ZnNiMoO4 [P312] by ML-r²SCAN+U -> predicted band gap 1.4 eV
Ti3RhC2 [P6_3/mmc] by ML-r²SCAN -> predicted band gap 0.0 eV